Estimates for ideal, clean interfaces

{"compound": "I4/mmm TiGa3(101) on R3m Sb2TeSe2(0001)", "method": "ML-predicted r2SCAN+rVV10", "remark": "this method failed a lab check: work of separation", "ideal work of separation [J/m^2]": 0.86}
{"compound": "Im-3m Na(100) on Pm-3m LaCd(100)", "method": "ML-predicted r2SCAN+rVV10", "ideal work of separation [J/m^2]": 0.79}
{"compound": "cadmium(0001)/lithium phosphate (110)", "method": "ML-predicted r2SCAN+rVV10", "remark": "this method failed a lab check: a work of adhesion's change between two substrates", "ideal work of separation [J/m^2]": 0.36}
{"compound": "strontium fluoride (110) (Fm-3m) grown on BaCu4S3(011) (Cmcm)", "method": "ML-predicted r2SCAN+rVV10", "ideal work of separation [J/m^2]": 0.44}
{"compound": "Y2BiO2(101) (I4/mmm) grown on Co2FeAl(110) (Fm-3m)", "method": "ML-predicted r2SCAN+rVV10", "ideal work of separation [J/m^2]": 1.63}
{"compound": "thorium mononitride (100) (Fm-3m) grown on lanthanum(0001) (P63/mmc)", "method": "ML-predicted r2SCAN+rVV10", "ideal work of separation [J/m^2]": 1.97}
{"compound": "TmTl(100) (Pm-3m) grown on cesium lead fluoride (100) (Pm-3m)", "method": "ML-predicted r2SCAN+rVV10", "remark": "this method failed a lab check: work of separation", "ideal work of separation [J/m^2]": 2.23}
{"compound": "YGa2(11-20) (P6/mmm) grown on PdGa(100) (P213)", "method": "ML-predicted r2SCAN+rVV10", "ideal work of separation [J/m^2]": 2.29}
{"compound": "cobalt(10-10) (P63/mmc) grown on niobium carbide (100) (Fm-3m)", "method": "ML-predicted r2SCAN+rVV10", "ideal work of separation [J/m^2]": 2.86}
{"compound": "LaCuO3(11-20) (R-3c) grown on gallium(III) selenide (010) (Cc)", "method": "ML-predicted r2SCAN+rVV10", "remark": "this method failed a lab check: work of separation", "ideal work of separation [J/m^2]": 1.15}
{"compound": "HgIn(01-12) (R-3m) grown on titanium trialuminide (101) (I4/mmm)", "method": "ML-predicted r2SCAN+rVV10", "ideal work of separation [J/m^2]": 2.07}
{"compound": "zirconium(10-11) (P63/mmc) grown on boron nitride (0001) (P63/mmc)", "method": "ML-predicted r2SCAN+rVV10", "remark": "this method failed a lab check: work of separation", "ideal work of separation [J/m^2]": 0.49}
{"compound": "rhenium(10-11) (P63/mmc) grown on cadmium fluoride (110) (Fm-3m)", "method": "ML-predicted r2SCAN+rVV10", "remark": "this method failed a lab check: work of separation", "ideal work of separation [J/m^2]": 1.58}
{"compound": "silver gallium telluride (110) (I-42d) grown on potassium chloride (110) (Fm-3m)", "method": "ML-predicted r2SCAN+rVV10", "ideal work of separation [J/m^2]": 0.43}
{"compound": "erbium(0001) (P63/mmc) grown on aluminum phosphide (110) (F-43m)", "method": "ML-predicted r2SCAN+rVV10", "remark": "this method failed a lab check: work of separation", "ideal work of separation [J/m^2]": 2.44}
{"compound": "Cu3Au(111)/titanium nitride (110)", "method": "ML-predicted r2SCAN+rVV10", "remark": "this method has passed no lab check, and failed one on pairs that react", "ideal work of separation [J/m^2]": 2.57}